# Predictions of a model fitted to DFT for possibly hypothetical materials (not calculations)

CrLiBr4 [P-1]; ML-r2SCAN+U+rVV10; effective mass of holes: 2.83 m_e
RbYH4 [I41/amd]; ML-r2SCAN; effective mass of holes: 0.87 m_e
YAlTiO5 [C2/c]; ML-r2SCAN; effective mass of holes: 2.45 m_e
LuAlSe3 [Pm]; ML-r2SCAN+rVV10; effective mass of holes: 0.90 m_e
KNaTiF6 [Pbcm]; ML-r2SCAN; effective mass of holes: 20.9 m_e
InKZnF6 [Cm]; ML-r2SCAN; effective mass of holes: 4.0 m_e
MnBe2Zn3Te4Se2 [Fmmm], carriers: holes; ML-HSE06 with spin-orbit coupling where it matters, averaged at 300 K; average hole effective mass (HSE06): 0.46 m_e
Ba3Mn2O4 [P21/c]; ML-r2SCAN+U; effective mass of holes: 7.9 m_e
MgGe(PSe4)2 [P21/m]; ML-r2SCAN+U; effective mass of holes: 1.37 m_e
Na3LaMn3O3(VO4)3 [P3221]; ML-r2SCAN+U; effective mass of holes: 4.1 m_e
KCa2W2ReO12 [I4/m]; ML-r2SCAN; effective mass of holes: 6.8 m_e
Sr2CeF8 [C2/m]; ML-r2SCAN; effective mass of holes: 7.0 m_e
La4Co4TeSe3O24 [C2/c]; ML-r2SCAN+U; effective mass of holes: 15.5 m_e
Ra4YScAl2S10 [P21]; ML-r2SCAN+rVV10, without spin-orbit coupling, averaged at 300 K; mean hole effective mass mh*: 1.94 m_e
ScAgSnMo2O10 [Pm]; ML-r2SCAN; effective mass of holes: 7.7 m_e
PbSn(SeO3)2 [Cmc21]; ML-r2SCAN+U; effective mass of holes: 3.6 m_e